# Estimates from a network trained on simulations for known or invented materials (not first-principles results)

## beryllium tin selenide BeSn₇Se₈ (P2₁2₁2₁), substitutional N impurity at the Se site (NSe), under the most favorable growth conditions for the defect
ML-r2SCAN+rVV10 with HSE06 band edges results
remark: further charges may be stable
E_form (E_F at midgap): 2.02 eV

## potassium sodium molybdenum oxide K₅Na₃Mo₄O₁₆ (P1), substitutional Mg impurity at the Na site (MgNa), under the most favorable growth conditions for the defect
ML-r2SCAN with HSE06 band edges results
remark: further charges may be stable
E_form (E_F at midgap): -0.68 eV

## RaSnO3 (P21/c), interstitial H, in the growth that favours it most
ML-r2SCAN with HSE06 band edges results
remark: further charges may be stable
E_form (E_F at midgap): -0.24 eV

## Sc3B5O12 (Pmna), Ca on B's site
an ML model of the study of a defect (r2SCAN, against HSE06's band edges, with one trapped carrier's self-interaction removed) results
remark: further charges may be stable
E_f(defect) at E_F = (E_V + E_C)/2 for the most favorable chemical potentials: 2.83 eV

## tungsten ditelluride (P6₃/mmc), substitutional Bi impurity at the Te site (BiTe), under the most favorable growth conditions for the defect
ML-r2SCAN+rVV10 with HSE06 band edges results
remark: further charges may be stable
E_form (E_F at midgap): 0.86 eV

## BaTm2O4 (Cmcm), K on Ba's site
an ML model of the study of a defect (r2SCAN, against HSE06's band edges, with one trapped carrier's self-interaction removed) results
remark: further charges may be stable
E_f(defect) at E_F = (E_V + E_C)/2 for the most favorable chemical potentials: -0.32 eV

## Ga₄SiO₈ (C2/m), substitutional S impurity at the O site (SO), under the most favorable growth conditions for the defect
ML-r2SCAN with HSE06 band edges results
remark: further charges may be stable
E_form (E_F at midgap): 1.28 eV

## Ba3Sr9Bi4I4F8 (C2), interstitial Be
an ML model of the study of a defect (r2SCAN, against HSE06's band edges) results
remark: further charges may be stable
E_f(defect) at E_F = (E_V + E_C)/2 for the most favorable chemical potentials: 1.97 eV

## Na₃SbO₃ (I4̄3m), vacancy on the Na sublattice (VNa), under the most favorable growth conditions for the defect
ML-r2SCAN with HSE06 band edges results
remark: further charges may be stable
E_form (E_F at midgap): 0.96 eV

## Si₂Ag₄Hg₂TeSe₆S (P1̄), substitutional P impurity at the Te site (PTe), under the most favorable growth conditions for the defect
ML-r2SCAN+rVV10 with HSE06 band edges results
remark: further charges may be stable
E_form (E_F at midgap): 0.77 eV

## Zn₃SeS₂ (Cc), Se on the Zn site (SeZn), under the most favorable growth conditions for the defect
ML-r2SCAN with HSE06 band edges results
remark: further charges may be stable
E_form (E_F at midgap): 2.29 eV

## calcium stannate (Pnma), substitutional P impurity at the Ca site (PCa), under the most favorable growth conditions for the defect
ML-r2SCAN with HSE06 band edges results
remark: further charges may be stable
E_form (E_F at midgap): 0.56 eV